These calculated values have been blurred a little, so none is exact

According to approximate DFT-HSE06, the Si-F pair (SiGa–FN) in hexagonal GaN has a binding energy E_b for F_N⁰ + Si_Ga⁺¹ → (F_N-Si_Ga)⁺¹ (energy cost of separating the pair) of 0.14 eV.
At the approximate DFT-HSE06 level, the O–vacancy pair (VC–OC) in C in Fd-3m, #227 shows a binding energy E_b for O_C⁰ + Vac_C⁰ → (O_C-Vac_C)⁰ (energy cost of separating the pair) of 5.61 eV.